Compound & Theory & Remark & Result \\
\hline
KTa$_{0.5}$Nb$_{0.5}$O$_3$/PbHfO$_3$ on KNb$_{0.75}$Sb$_{0.25}$O$_3$(001) & an ML model of a dielectric-dependent hybrid + SOC & this method failed a lab check & CBO (PbHfO$_3$ − KTa$_{0.5}$Nb$_{0.5}$O$_3$) 0.58 eV \\
BaZrO$_3$/K$_{0.5}$Ag$_{0.5}$SbO$_3$ on SrTiO$_3$(001) & an ML model of a dielectric-dependent hybrid + SOC & this method failed a lab check & CBO (K$_{0.5}$Ag$_{0.5}$SbO$_3$ − BaZrO$_3$) -3.39 eV \\
β-(Al$_{0.75}$Ga$_{0.25}$)$_2$O$_3$/β-(Al$_{0.375}$Ga$_{0.625}$)$_2$O$_3$ on β-AlIn$_{0.25}$Ga$_{0.75}$O$_3$(001) & an ML model of a dielectric-dependent hybrid + SOC & this method failed a lab check & CBO (β-Al$_{0.75}$Ga$_{1.25}$O$_3$ − β-Al$_{1.5}$Ga$_{0.5}$O$_3$) -0.66 eV \\
SrZrO$_3$/NaSbO$_3$ on LaAlO$_3$(001) & an ML model of a dielectric-dependent hybrid + SOC & this method failed a lab check & CBO (NaSbO$_3$ − SrZrO$_3$) -2.55 eV \\
β-Al$_{0.75}$In$_{0.5}$Ga$_{0.75}$O$_3$/β-Al$_{1.25}$In$_{0.5}$Ga$_{0.25}$O$_3$ on β-Al$_{0.25}$Ga$_{1.75}$O$_3$(010) & an ML model of a dielectric-dependent hybrid + SOC & this method failed a lab check & CBO (β-Al$_{1.25}$In$_{0.5}$Ga$_{0.25}$O$_3$ − β-Al$_{0.75}$In$_{0.5}$Ga$_{0.75}$O$_3$) 0.46 eV \\
AgNbO$_3$/BaSn$_{0.25}$Ge$_{0.75}$O$_3$ on AgNbO$_3$(001) & an ML model of a dielectric-dependent hybrid + SOC & this method failed a lab check & CBO (BaSn$_{0.25}$Ge$_{0.75}$O$_3$ − AgNbO$_3$) -1.27 eV \\
KNbO$_3$/Ba$_{0.5}$Ca$_{0.5}$Sn$_{0.25}$Ge$_{0.75}$O$_3$ on GdScO$_3$(001) & an ML model of a dielectric-dependent hybrid + SOC & this method failed a lab check & CBO (Ba$_{0.5}$Ca$_{0.5}$Sn$_{0.25}$Ge$_{0.75}$O$_3$ − KNbO$_3$) -0.34 eV \\
SrSn$_{0.75}$Ge$_{0.25}$O$_3$/K$_{0.5}$Ag$_{0.5}$Ta$_{0.75}$Sb$_{0.25}$O$_3$ on CaZr$_{0.5}$Ge$_{0.5}$O$_3$(001) & an ML model of a dielectric-dependent hybrid + SOC & this method failed a lab check & CBO (K$_{0.5}$Ag$_{0.5}$Ta$_{0.75}$Sb$_{0.25}$O$_3$ − SrSn$_{0.75}$Ge$_{0.25}$O$_3$) 0.03 eV \\